Machine-learning estimates, not calculations

estimated r2SCAN+rVV10 predicts that ScNiBi (110) [F-43m] on top of Mg2Si (110) [Fm-3m] has a separation work of 2 J m-2. estimated r2SCAN+rVV10 predicts that RuO2 (100) [P42/mnm] on top of NbGa3 (001) [I4/mmm] has a separation work of 3.1 J m-2. estimated r2SCAN+rVV10 predicts that N-terminated Ta2N (0001) covered by Sn (100) (remark: this method has passed no lab check, and failed one on pairs that react) has an ideal work of separation (W_sep) of 1 J m-2. estimated r2SCAN+rVV10 gives BaNb7O9 (001) [P4/mmm] on top of PdHg (101) [P4/mmm] a separation work of 1.1 J m-2.